Surrogate-model predictions

Task: estimate the estimated r2SCAN+rVV10 result for RbDyO2(0001) (R-3m) with a ScN(100) (Fm-3m) overlayer.
Answer: work of separation W_sep 0.27 J m⁻²

Task: estimate the estimated r2SCAN+rVV10 result for I4/mcm Mo5Ge3(101) on Cmc21 Si2N2O(100) (remark: this method failed a lab check: work of separation).
Answer: work of separation W_sep 2.99 J m⁻²